Task: estimate the ML-r²SCAN result for largely disordered W3Ba on amorphous HfO2 with 7 O/nm² between them (remark: a learned potential made the glass; this method failed a lab check).
Answer: effective gate work function φ_m,eff 3.32 eV

Task: estimate the ML-r²SCAN result for cubic Cs₂Li₅LaCoB₆H₂₉ in Fm3̄, No. 202.
Answer: total (electronic + ionic) dielectric constant 8.1